# Approximate values from a learned model for materials that may not exist

## hexagonal AuSn(0001) deposited on cubic cadmium selenide (110)
ML-r2SCAN+rVV10 with HSE06 band edges results
remark: this method failed a lab check
electron barrier: 0.14 eV

## fcc aluminum(111) deposited on hexagonal BaAgSb(11-20), coincidence cell 3
ML-r2SCAN+rVV10 with HSE06 band edges results
remark: this method failed a lab check
electron barrier: 0.24 eV

## hcp thallium(0001) deposited on orthorhombic silver sulfate (001)
ML-r2SCAN+rVV10 with HSE06 band edges results
remark: this method failed a lab check
electron barrier: 1.19 eV

## orthorhombic cobalt monoboride (001) deposited on tetragonal silver gallium selenide (101)
ML-r2SCAN+rVV10 with HSE06 band edges results
remark: this method failed a lab check
electron barrier: 0.43 eV

## tetragonal BaNb7O9(001) deposited on zinc-blende aluminum antimonide (110)
ML-r2SCAN+rVV10 with HSE06 band edges results
remark: this method failed a lab check
electron barrier: 0.93 eV

## rhombohedral antimony(01-15) deposited on cubic sodium chloride (100)
ML-r2SCAN+rVV10 with HSE06 band edges results
remark: this method failed a lab check
electron barrier: 3.32 eV

## bcc potassium(110) deposited on cubic ceria(111)
ML-r2SCAN+rVV10 with HSE06 band edges results
remark: this method failed a lab check
electron barrier: 0.77 eV

## hexagonal tungsten mononitride (10-10) deposited on trigonal BaMg2P2(10-11)
ML-r2SCAN+rVV10 with HSE06 band edges results
remark: this method failed a lab check
electron barrier: 1.05 eV

## hexagonal tantalum disulfide (0001) deposited on cubic zinc selenide (110)
ML-r2SCAN+rVV10 with HSE06 band edges results
remark: this method failed a lab check
electron barrier: 2.02 eV

## D03 LaMg3(100) deposited on cubic boron phosphide (100)
ML-r2SCAN+rVV10 with HSE06 band edges results
remark: this method failed a lab check
electron barrier: 0.98 eV

## cubic vanadium nitride (100) deposited on tetragonal barium molybdate (001)
ML-r2SCAN+rVV10 with HSE06 band edges results
remark: this method failed a lab check
electron barrier: 0.77 eV

## hexagonal dihafnium sulfide (0001) deposited on rhombohedral CaGa2As2(10-14)
ML-r2SCAN+rVV10 with HSE06 band edges results
remark: this method failed a lab check
electron barrier: 0.62 eV

## L12 ThRh3(100) deposited on cubic rubidium iodide (100)
ML-r2SCAN+rVV10 with HSE06 band edges results
remark: this method failed a lab check
electron barrier: 1.35 eV

## cubic yttrium phosphide (100) deposited on hexagonal beryllium oxide (11-20)
ML-r2SCAN+rVV10 with HSE06 band edges results
remark: this method failed a lab check
electron barrier: 4.91 eV

## orthorhombic Ag3Sn(100) deposited on fluorite calcium fluoride (111)
ML-r2SCAN+rVV10 with HSE06 band edges results
remark: this method failed a lab check
electron barrier: 3.76 eV

## cubic scandium trialuminide (111) deposited on cubic hafnium oxide (111)
ML-r2SCAN+rVV10 with HSE06 band edges results
remark: this method failed a lab check
electron barrier: 1.36 eV

## CsCl-type NdHg(110) deposited on orthorhombic thallium(III) fluoride (010)
ML-r2SCAN+rVV10 with HSE06 band edges results
remark: this method failed a lab check; 4f levels left out
electron barrier: -0.74 eV

## tetragonal Ta4N5(100) deposited on cubic lead selenide (110)
ML-r2SCAN+rVV10 with HSE06 band edges results
remark: this method failed a lab check
electron barrier: -0.48 eV

## monoclinic Ni3Sn4(100) deposited on tetragonal Cs2HgO2(001)
ML-r2SCAN+rVV10 with HSE06 band edges results
remark: this method failed a lab check
electron barrier: 1.18 eV

## fcc aluminum(111) deposited on monoclinic niobium pentoxide (111)
ML-r2SCAN+rVV10 with HSE06 band edges results
remark: this method failed a lab check
electron barrier: 0.29 eV

## cubic LaRu2(110) deposited on cubic platinum diphosphide (100), coincidence cell 3
ML-r2SCAN+rVV10 with HSE06 band edges results
remark: this method failed a lab check
electron barrier: 1.02 eV

## hexagonal dysprosium(10-10) deposited on M'-GdTaO4(001)
ML-r2SCAN+rVV10 with HSE06 band edges results
remark: this method failed a lab check; 4f levels left out
electron barrier: 0.86 eV

## P63/mcm Sc5Si3(10-10) on F-43m CdSe(110)
ML-r2SCAN+rVV10 with HSE06 band edges results
remark: this method failed a lab check
electron barrier: -0.28 eV

## Pm-3m NbO(110) on Cmcm MgTi2O5(001)
ML-r2SCAN+rVV10 with HSE06 band edges results
remark: this method failed a lab check
electron barrier: 0.48 eV

## P63/mmc Ti3Al(10-10) on Fm-3m K2Se(111)
ML-r2SCAN+rVV10 with HSE06 band edges results
remark: this method failed a lab check
electron barrier: -0.03 eV

## cubic scandium monoselenide (100) deposited on fluorite-type mercuric fluoride (111)
ML-r2SCAN+rVV10 with HSE06 band edges results
remark: this method failed a lab check
electron barrier: -0.24 eV

## orthorhombic ditungsten carbide (010) deposited on scheelite-type CaZnF4(101), coincidence cell 2
ML-r2SCAN+rVV10 with HSE06 band edges results
remark: this method failed a lab check
electron barrier: 1.85 eV

## bcc lithium(110) deposited on monoclinic Ba3As14(001)
ML-r2SCAN+rVV10 with HSE06 band edges results
remark: this method failed a lab check
electron barrier: 0.59 eV

## Fm-3m Ag(100) on F-43m VFeSb(110)
ML-r2SCAN+rVV10 with HSE06 band edges results
remark: this method failed a lab check
electron barrier: 0.76 eV

## tetragonal TiAlN2(001) [rock salt (100)] deposited on tetragonal germanium dioxide (110), coincidence cell 3
ML-r2SCAN+rVV10 with HSE06 band edges results
remark: this method failed a lab check
electron barrier: 0.12 eV

## Pnma FeB(210) on Fm-3m NdN(100)
ML-r2SCAN+rVV10 with HSE06 band edges results
remark: this method failed a lab check; 4f levels left out
electron barrier: -0.28 eV

## tetragonal SrNb4O6(001) deposited on stannite Cu2CdSnTe4(001)
ML-r2SCAN+rVV10 with HSE06 band edges results
remark: this method failed a lab check
electron barrier: -0.01 eV